All values below are estimates from a machine-learned model of what the named method would give, not calculations or measurements. Some random noise has been added.

The predicted binding energy for the Br_Ge substitutional defect and one Ba atom in place of a host Ge atom side by side in germanium (remark: all defects neutral), using surrogate HSE06, is about 3.27 eV.
Property: incremental interstitial binding energy; system: O at an interstitial site attached to the Se3V cluster in germanium (remark: all defects neutral); surrogate HSE06 value: 0.6 eV.
Within the surrogate HSE06 approximation, the neutral-state binding energy for the Cl_i defect and the Pd interstitial on neighbouring sites in germanium takes the value 0.7 eV.
Question: For the nearest-neighbour configuration of the Mo_Ge substitutional defect and one Mg atom in place of a host Ge atom in Ge (Fd-3m), what is the pairing energy (isolated neutral defects minus neutral pair, positive if bound) in surrogate HSE06? Answer: 1.0 eV.
Surrogate HSE06 puts the defect-pair binding energy for the nearest-neighbour configuration of a substitutional Cd atom and Te on the Si sublattice in Si (remark: all defects neutral) at 2.1 eV.
For H on the Ge sublattice adjacent to a single Ag interstitial in germanium, the pair stabilization energy (energy saved by combining two neutral defects into a neutral complex) expected from surrogate HSE06 is 2.4 eV.
Surrogate HSE06 puts the incremental binding energy (separate cluster and interstitial minus the combined complex, all neutral) for an extra Zr atom between lattice sites attached to a monovacancy with one Bi substituted in its first shell in Si (Fd-3m) at 3.0 eV.
The capture energy (drop in energy on adding one neutral interstitial to the neutral cluster) for the defect in germanium made by adding interstitial Na to a dopant-vacancy complex of composition B4V, according to surrogate HSE06, is 3.08 eV.
The entry for a single Te2V defect in germanium after capturing an interstitial Zn atom records the surrogate HSE06 interstitial trapping energy (energy before capture minus energy after, neutral charge states throughout) as 3.21 eV.
